| Formula | Symmetry | System | Theory | Energy cost of swapping two nearby atoms [eV] |
|---|---|---|---|---|
| MnZnTe2 | No. 122 | Mn and Zn on each other's sites, charge: 0 | ML-r²SCAN+rVV10 | 0.3 |
| Sr2CaB6O12 | No. 148 | Sr and Ca on each other's sites, charge: 0 | ML-DFT-r2SCAN | 0.3 |
| AlBiS3 | No. 62 | Al and Bi on each other's sites, charge: 0 | ML-r²SCAN+rVV10 | 2.1 |
| BaCuInF7 | No. 15 | Cu and In on each other's sites, charge: 0 | ML-DFT-r2SCAN | 0.5 |
| BaSrMg2Sn4O12 | P-4 | Mg and Ba on each other's sites, charge: 0 | ML-DFT-r2SCAN | 2.6 |
| AgRe2N4 | No. 121 | Ag and Re on each other's sites, charge: 0 | ML-DFT-r2SCAN | 4.1 |
| LuAM (LuAM) | - | Lu and Al on each other's sites, charge: 0 | ML-DFT-r2SCAN | 2.5 |
| KOsBeH7 | No. 5 | H and Os on each other's sites, charge: 0 | ML-DFT-r2SCAN | 2.7 |
| La3Ni4Ge4 | No. 71 | Ge and Ni on each other's sites, charge: 0 | ML-DFT-r2SCAN | 0.8 |
| Al3Pb | No. 225 | Al and Pb on each other's sites, charge: 0 | ML-DFT-r2SCAN | 0.1 |
| SnTe (tin(II) telluride) | No. 62 | Sn and Te on each other's sites, charge: 0 | ML-r²SCAN+rVV10 | 1.9 |
| Ni3IrGe2 | No. 26 | Ni and Ir on each other's sites, charge: 0 | ML-DFT-r2SCAN | 0.1 |
| Ho2ZnGe2 | No. 127 | Zn and Ge on each other's sites, charge: 0 | ML-DFT-r2SCAN | 1.2 |
| Ni3Sb4O6Cl6 | No. 217 | Ni and Sb on each other's sites, charge: 0 | ML-r²SCAN+U | 2.7 |
| Cu3Al | No. 194 | Cu and Al on each other's sites, charge: 0 | ML-DFT-r2SCAN | 0.7 |
| BaSi6 | No. 229 | Si and Ba on each other's sites, charge: 0 | ML-DFT-r2SCAN | 3.9 |
| Pt2Hf3 | No. 164 | Hf and Pt on each other's sites, charge: 0 | ML-DFT-r2SCAN | 3.0 |
| Ti6TeSe11 | P31m | Se and Te on each other's sites, charge: 0 | ML-r²SCAN+rVV10 | -0.1 |
| PdS2 (palladium disulfide) | No. 160 | Pd and S on each other's sites, charge: 0 | ML-r²SCAN+rVV10 | 2.3 |
| Ca2ZnSi2O7 | No. 113 | Si and Zn on each other's sites, charge: 0 | ML-DFT-r2SCAN | 1.6 |
| Dy2MoO5 | No. 10 | Dy and Mo on each other's sites, charge: 0 | ML-DFT-r2SCAN | 2.4 |
| ordered Al0.75In0.25Si0.5Ge1.5P | No. 107 | P and Si on each other's sites, charge: 0 | ML-r²SCAN+rVV10 | 0.3 |
| Rh2Pd3Pt3 | Immm | Pt and Rh on each other's sites, charge: 0 | ML-DFT-r2SCAN | -0.1 |
| Y2CO5 | C2/c | C and Y on each other's sites, charge: 0 | ML-DFT-r2SCAN | 6.6 |
| Y5Sc24 | I-43m | Sc and Y on each other's sites, charge: 0 | ML-DFT-r2SCAN | 0.1 |
| Nb12MoO33 | C2 | Mo and Nb on each other's sites, charge: 0 | ML-DFT-r2SCAN | 0.3 |
| olivine-type Ca2GeS4 | - | Ca and Ge on each other's sites, charge: 0 | ML-DFT-r2SCAN | 3.2 |
| Np2Co | I4/mcm | Co and Np on each other's sites, charge: 0 | ML-DFT-r2SCAN | 2.3 |
| Hf6ZnSe2 | No. 189 | Hf and Zn on each other's sites, charge: 0 | ML-DFT-r2SCAN | 2.8 |
| Sc3InCo2RuO | No. 111 | Ru and Co on each other's sites, charge: 0 | ML-DFT-r2SCAN | 0.0 |
| SrNb7O9 | No. 123 | O and Sr on each other's sites, charge: 0 | ML-DFT-r2SCAN | 7.2 |
| Ba5Mn3 | I4/mcm | Ba and Mn on each other's sites, charge: 0 | ML-DFT-r2SCAN | 1.4 |